Estimates, from a fitted model

For each compound: ML-estimated bandgap [eV]; ML-estimated coefficient of linear thermal expansion [10⁻⁶/K]; ML-estimated volume per atom [Å³]; ML-estimated Young modulus [gigapascals]
C₂.₉₅N₀.₀₅H₂: 2.41, 30, 9.85, 16
Ta₆VSb₃O₂₅: 3.47, 1.0, 13.40, 180
TlGaGeS₄ [Fdd2]: 2.69, 13, 25.3, 36
CeCsSe₄: 1.55, 21, 32.1, 34
Cs₂Ge₁₅O₁₉: 3.17, 17, 17.00, 58
Nb₃Te₂NO₁₁: 3.20, 9, 13.94, 100
Cs0.9Rb0.1SrBr3: 6.28, 37, 39.8, 20
Y₀.₁Er₀.₉VO₄ [I4₁/a]: 3.46, 6.9, 11.97, 160